Surrogate-model predictions

## α-quartz SiO2, Zr at a Si site beside Y substituting for Si
ML-estimated HSE06 results
binding energy (positive if they attract) (Y_Si(+1) + Zr_Si(0) → Y_Si–Zr_Si(+1)): 0.74 eV